Values estimated by a neural network for real and hypothetical materials (not simulated directly):

According to ML-DFT (r2SCAN), tetragonal Al5Ir4 (space group I4/mmm) has a plasma frequency of 4.25 eV. According to ML-DFT (r2SCAN), tetragonal FeCr3V4Si2Ge6 (space group I4/m) has a plasma frequency of 1.86 eV. According to ML-DFT (r2SCAN), orthorhombic HfAlSi4 (space group Amm2) has a plasma frequency of 4.30 eV. According to ML-r2SCAN+rVV10, InHf2GeTe2 (space group P63/mmc) has a plasma frequency of 3.23 eV. At the ML-DFT (r2SCAN) level, tetragonal W7Pt5Ni21Cu21 (space group P4mm) shows a plasma frequency of 3.15 eV. According to ML-DFT (r2SCAN), orthorhombic Ca6Y5 (space group Immm) has a plasma frequency of 1.68 eV. At the ML-DFT (r2SCAN) level, hexagonal GaInLa2 (space group P-6m2) shows a plasma frequency of 2.48 eV. At the ML-r2SCAN+rVV10 level, monoclinic Ag2SbTe2 (space group Pm) shows a plasma frequency of 3.35 eV. According to ML-DFT (r2SCAN), hexagonal Pd7Cu5Co7Mn14La (space group P-6) has a plasma frequency of 2.65 eV. According to ML-DFT (r2SCAN), monoclinic InAu2La5 (space group P2/c) has a plasma frequency of 1.92 eV. According to ML-DFT (r2SCAN), ZrMn11B (space group C2/m) has a plasma frequency of 1.37 eV. According to ML-DFT (r2SCAN), orthorhombic Pt2Sn2Cu2K (space group Pmmn) has a plasma frequency of 4.62 eV. At the ML-DFT (r2SCAN) level, rhombohedral Pt5LaSb (space group R-3) shows a plasma frequency of 2.61 eV. At the ML-DFT (r2SCAN) level, monoclinic Ga7Sn2Mg2 (space group C2/m) shows a plasma frequency of 5.98 eV. According to ML-DFT (r2SCAN), trigonal Co6Mn3Ge2P (space group P-3m1) has a plasma frequency of 3.72 eV. At the ML-DFT (r2SCAN) level, monoclinic Re12Ti3Sc8Si (space group P2/m) shows a plasma frequency of 2.52 eV. According to ML-DFT (r2SCAN), Yb3Y3Ni7Pd2Pt4 (space group R-3m) has a plasma frequency of 2.12 eV. According to ML-DFT (r2SCAN), tetragonal BiSn2Au4Sb (space group I4/mmm) has a plasma frequency of 8.73 eV. According to ML-DFT (r2SCAN), tetragonal ScLa (space group P4/mmm) has a plasma frequency of 3.78 eV. At the ML-DFT (r2SCAN) level, hexagonal AuPdAl3Sc2Ca2 (space group P63/mmc) shows a plasma frequency of 2.99 eV. At the ML-DFT (r2SCAN) level, hexagonal AgZnV5Al4 (space group P-62m) shows a plasma frequency of 2.12 eV. At the ML-DFT (r2SCAN) level, Hf2ScTiNbZn4 (space group R-3m) shows a plasma frequency of 2.30 eV. According to ML-DFT (r2SCAN), orthorhombic ZnIn2YGe2 (space group Pmc21) has a plasma frequency of 4.05 eV. At the ML-DFT (r2SCAN) level, Y4Sc2NaZn (space group R-3m) shows a plasma frequency of 1.79 eV.